| Compound | Symmetry | Method | Remark | Highest Γ-point phonon frequency [cm⁻¹] |
|---|---|---|---|---|
| Al10Sn2O19 | #36 | ML-r²SCAN | without LO-TO splitting | 997 |
| Sr2GaAlSe5 | Cmc21 | ML-r²SCAN+rVV10 | without LO-TO splitting | 384 |